Estimates for ideal, clean interfaces

orthorhombic Pd₂B(110) deposited on tetragonal NbPd₃(101) by ML-r2SCAN+rVV10 → interfacial work of separation 3.78 J/m2
cubic FeNi₃(100) deposited on δ-TaNi₃(001) by ML-r2SCAN+rVV10 → interfacial work of separation 4.49 J/m2
hexagonal Tc(101̄0) deposited on half-Heusler TaRuSb(110) by ML-r2SCAN+rVV10 (remark: this method failed a lab check: work of separation) → interfacial work of separation 3.7 J/m2
tetragonal Nb₅Ge₃(110) deposited on cubic Nb₃Ge(110) by ML-r2SCAN+rVV10 → interfacial work of separation 4.52 J/m2
tetragonal Ta₂Ni(110) deposited on palmierite-type Sr₃V₂O₈(0001) by ML-r2SCAN+rVV10 (remark: this method failed a lab check: work of separation) → interfacial work of separation 1.62 J/m2
film of Re(0001) on Li₂SiO₃(100) by ML-r2SCAN+rVV10 (remark: this method failed a lab check: a work of adhesion's change between two substrates) → interfacial work of separation 0.53 J/m2
tetragonal AgAuF₄(110) deposited on cubic GaP(110) by ML-r2SCAN+rVV10 → interfacial work of separation 1.54 J/m2
cubic BAs(100) deposited on rhombohedral KLaTe₂(101̄4) by ML-r2SCAN+rVV10 → interfacial work of separation 0.79 J/m2
film of Ce(001) on BaO-terminated BaTiO₃(001) by ML-r2SCAN+rVV10 (remark: this method failed a lab check: a work of adhesion's change between two substrates) → interfacial work of separation 1.08 J/m2
Fdd2 PtF4(100) on P4/nmm LaOCl(001) by ML-r2SCAN+rVV10 → interfacial work of separation 1.03 J/m2
cuprite Cu₂O(110) deposited on half-Heusler TmNiSb(100) by ML-r2SCAN+rVV10 → interfacial work of separation 2.42 J/m2
B2 NdCd(110) deposited on tetragonal Sr₂TiO₄(001) by ML-r2SCAN+rVV10 (remark: this method failed a lab check: work of separation) → interfacial work of separation 1.13 J/m2
Im-3m Fe(110) on R-3m KNdTe2(10-14) by ML-r2SCAN+rVV10 (remark: this method failed a lab check: work of separation) → interfacial work of separation 1.31 J/m2
rhombohedral NaInS₂(101̄4) deposited on orthorhombic CaSnO₃(010) by ML-r2SCAN+rVV10 → interfacial work of separation 1.48 J/m2
Pm-3m SrMg(110) on Im-3m Na(110) by ML-r2SCAN+rVV10 → interfacial work of separation 0.7 J/m2
cubic Cu₃Au(100) deposited on pyrite CuS₂(100) by ML-r2SCAN+rVV10 → interfacial work of separation 1.9 J/m2
body-centered cubic Ta(111) deposited on trigonal CaZn₂As₂(0001) by ML-r2SCAN+rVV10 (remark: this method failed a lab check: work of separation) → interfacial work of separation 2.89 J/m2
hexagonal BaAgSb(112̄0) deposited on rhombohedral KLaTe₂(0001) by ML-r2SCAN+rVV10 → interfacial work of separation 0.53 J/m2
tetragonal Ir₃Si(110) deposited on rhombohedral Ge₄As₂Te₇(0001) by ML-r2SCAN+rVV10 (remark: this method failed a lab check: work of separation) → interfacial work of separation 2.9 J/m2
face-centered cubic Al(111) deposited on orthorhombic SiSe₂(110) by ML-r2SCAN+rVV10 (remark: this method failed a lab check: work of separation) → interfacial work of separation 0.26 J/m2
hexagonal Ta₄AlC₃(0001) deposited on tetragonal TiH₂(101) by ML-r2SCAN+rVV10 → interfacial work of separation 4.18 J/m2
orthorhombic MgGeN₂(010) deposited on tetragonal AgAuF₄(100) by ML-r2SCAN+rVV10 → interfacial work of separation 1.84 J/m2
cubic HfW₂(111) deposited on trigonal CaI₂(0001) by ML-r2SCAN+rVV10 (remark: this method failed a lab check: work of separation) → interfacial work of separation 0.49 J/m2
tetragonal Ta₂Se(001) deposited on trigonal SiO₂(011̄1) by ML-r2SCAN+rVV10 (remark: this method failed a lab check: work of separation) → interfacial work of separation 0.55 J/m2